A fitted model's guesses for possibly hypothetical materials (not simulated directly).

Tl(101̄0) contact to 1L WSSe (Se side down) by ML-r2SCAN+rVV10 -> work of separation without relaxation 0.37 J/m²
NdFe₆Ga₆ (P6₃/m, hexagonal) by ML-DFT-r2SCAN -> ħω_p 2.85 eV
I4/mcm Hf2Ge(101) on Immm Na2PtO2(011) by ML-r2SCAN+rVV10 with HSE06 band edges (remark: this method failed a lab check) -> E_c − E_F at the interface 0.88 eV
amorphous 61.2Ta₂O₅-18.2HfO₂-16.5SiO₂-4.1Bi₂O₃ (mol%) by ML-r2SCAN+rVV10 (remark: a learned potential made the glass) -> Young's modulus E 90 GPa
Zr₃CoTe₅Ir (Pm3̄m, cubic) by ML-r2SCAN+rVV10 -> shear modulus 44.8 GPa
amorphous 60.3SnO₂-28.2In₂O₃-11.5TeO₂ (mol%) by ML-r2SCAN+rVV10 (remark: a learned potential made the glass) -> Young's modulus E 110 GPa
ScTi₂N₃ (I4/mmm, tetragonal) by ML-r2SCAN, from the Fermi surface -> mean plasma frequency 5.73 eV
SnTa₂O₆(100) surface (C2/c, monoclinic), from the bulk band edges by ML-DFT-HSE06 -> VBM depth below vacuum 5.52 eV
LiNiGe2 (P-6m2) by ML-DFT-r2SCAN -> compression modulus 89 GPa
ScTi₂N₂Te (P6₃/mmc, hexagonal) by ML-DFT-r2SCAN -> shear modulus 100 GPa
4H-SiC(0001̄)/CaGe interface by ML-r2SCAN with HSE06 band edges (remark: this method failed a lab check) -> E_c − E_F at the interface 2.56 eV
La₃O₃(O₂)₂ (Cm, monoclinic) by ML-r2SCAN, quasi-harmonic to first order -> direction-averaged linear expansion coefficient α_L(300 K) computed with the r2SCAN functional 12.0 ppm/K
Ni with Te in solid solution (550 K) by ML-DFT-r2SCAN -> ΔG_seg (bulk → GB) -0.93 eV
LiZnSb(110) surface (F4̄3m, cubic) by ML-DFT-r2SCAN -> surface formation energy 0.53 J/m²
Ni4B3 on GaAs(001) by ML-r2SCAN with HSE06 band edges (remark: this method failed a lab check) -> E_c − E_F at the interface 0.64 eV
interface of β-Al₀.₅In₀.₂₅Ga₁.₂₅O₃ with β-Al₀.₅In₀.₅GaO₃ grown on β-Al₀.₂₅In₀.₂₅Ga₁.₅O₃(010) by an ML model of a dielectric-dependent hybrid + spin-orbit coupling (remark: this method failed a lab check) -> conduction band step from β-Al₀.₅In₀.₂₅Ga₁.₂₅O₃ to β-Al₀.₅In₀.₅GaO₃ -0.30 eV
amorphous Si-Al-Ca-O-N (cation ratio Si:Al:Ca = 53:34:13, N/(N+O) = 0.14) by ML-r2SCAN with HSE06's shift (remark: a learned potential made the glass; this method failed a lab check) -> estimated Tauc optical gap 5.87 eV
ZrVSi on GaAs(110) by ML-DFT-r2SCAN -> specific interfacial energy 0.30 J/m²
BaSrBi2O6 (P21) by ML-DFT-HSE06 -> ion-clamped dielectric constant 6.14
BaCuSb₂ (Cmcm, orthorhombic) by ML-DFT-HSE06 -> estimated bandgap 0.00 eV
Cu₃MoO₆ (P1̄, triclinic) by ML-DFT-HSE06 -> estimated bandgap 2.99 eV
NaHg₂InS₄ (I4̄2m, tetragonal), P_S, growth conditions giving the lowest defect formation energy by ML-r2SCAN+rVV10 with HSE06 band edges (remark: further charges may be stable) -> formation energy ΔE_f with the Fermi level at the center of the bandgap 1.68 eV
Mg₂SnSiN₄ (I4̄, tetragonal) by ML-DFT-r2SCAN -> ion-clamped dielectric constant 4.77
film of Co(0001) on LaAlO₃(101̄4) by ML-r2SCAN+rVV10 (remark: this method failed a lab check) -> separation work 1.40 J/m²
RbNbSc₂O₆ (Pmn2₁, orthorhombic) by ML-DFT-r2SCAN -> ion-clamped dielectric constant 4.19
Li₁₅Mg₉Pd₁₁ZnSn₁₂ (P3m1, trigonal) by ML-DFT-PBEsol -> shear modulus 36.9 GPa
CrB on α-Ga2O3(0001) by ML-DFT-r2SCAN -> specific interfacial energy 1.34 J/m²
Ba₂InF₇ (P2₁/c, monoclinic), calculated at 300 K by ML-DFT-r2SCAN -> isotopically pure lattice thermal conductivity 1.15 W m⁻¹ K⁻¹
c-BN(001)/Au₃Zn interface by ML-DFT-r2SCAN -> specific interfacial energy 4.72 J/m²
hexagonal AlTi₄N₃(0001)/monoclinic NdCuS₂(001) by ML-r2SCAN+rVV10 with HSE06 band edges (remark: this method failed a lab check; 4f levels left out) -> E_c − E_F at the interface 0.74 eV
TaCo₂Zn (Fm3̄m, cubic) by ML-DFT-r2SCAN -> estimated bandgap 0.00 eV
K-beta-alumina (KAl₁₁O₁₇) by ML-DFT-r2SCAN (remark: without LO-TO splitting) -> highest Γ-point phonon frequency 1003 1/cm